Calculated results with some random noise added

Task: estimate the approximate HSE06 result for F on O's site next to Ti on Hf's site in polar orthorhombic HfO2.
Answer: binding energy of the neutral pair 1.98 eV

Q: What does approximate HSE06 give for a V_Mg vacancy next to interstitial hydrogen in rock-salt MgO?
A: The binding energy of the -1 complex is 2.96 eV.

Task: estimate the approximate r2SCAN result for vacancy-mediated Sn diffusion in SiC (space group P63mc) (4H, on Si's site, paired with a vacancy of Si, charge 0, unpaired electrons: 2).
Answer: migration barrier (within the (0 0 1) plane) 5.63 eV

Task: estimate the approximate HSE06 result for a vacancy of In next to interstitial F in bixbyite In2O3 (remark: v_In–F_i(0) can rearrange into a lower defect; the host may rearrange around v_In–F_i(0); v_In–F_i(-2) can rearrange into a lower defect; the host may rearrange around v_In–F_i(-2); v_In–F_i can rearrange into a lower defect).
Answer: thermodynamic charge transition level (0/-2) from the valence band 1.7 eV

Task: estimate the approximate HSE06 result for a F atom occupying an O site paired with a Be vacancy in α-BeO.
Answer: binding energy with pair and constituents neutral 8.54 eV

Task: estimate the approximate r2SCAN result for interstitial Ga atoms [+1] in BN (zinc-blende).
Answer: activation energy for migration (in all three dimensions) 5.42 eV

Task: estimate the approximate HSE06 result for C substituting for O and S occupying one O site side by side in β-Ga2O3 (remark: C_O–S_O(+6) may not be converged; C_O–S_O(+4) may not be converged; the host may rearrange around C_O–S_O(+4); the host may rearrange around C_O–S_O(+6)).
Answer: thermodynamic +6/+4 level above the valence band 1.35 eV

Q: What does approximate HSE06 give for the Ge vacancy next to the H interstitial in α-quartz GeO2 (space group P3121) (remark: v_Ge–H_i can rearrange into a lower defect; v_Ge can rearrange into a lower defect)?
A: The pair binding energy at total charge 0 is 2.73 eV.